Machine-learning estimates, not calculations

ZrPtGe(001) with a Nb(111) overlayer by ML-predicted r2SCAN+rVV10 => work of separation 4.49 J/m²